Surrogate-model predictions

Formula & Theory & Remark & Work of separation [J m⁻²] \\
\hline
trigonal NiTe2(0001)/cubic Fe(110) stack & ML-r2SCAN+rVV10 & - & 2.26 \\
orthorhombic Ir3Si4(100)/monoclinic Ba2Bi2O5(100) stack & ML-r2SCAN+rVV10 & this method failed a lab check: work of separation & 1.64 \\
hexagonal La(0001)/cubic GaN(110) stack & ML-r2SCAN+rVV10 & this method failed a lab check: work of separation & 2.62 \\
Cmcm Zr3AlN(010) on I4/mcm Pt3Ge(211) & ML-r2SCAN+rVV10 & - & 5.3 \\
cubic LaRh2(111)/rhombohedral PdCoO2(0001) stack & ML-r2SCAN+rVV10 & - & 4.16 \\
P-3m1 PtSe2(0001) on R-3m RbTbSe2(10-11) & ML-r2SCAN+rVV10 & this method failed a lab check: work of separation & 0.27 \\
cubic Cu3Au(100)/tetragonal Mo5Si3(110) stack & ML-r2SCAN+rVV10 & - & 3.77 \\
Sr-ended SrHfO3(101)/Os(0001) interface & ML-r2SCAN+rVV10 & this method failed a lab check: a work of adhesion's change between two substrates & 0.87 \\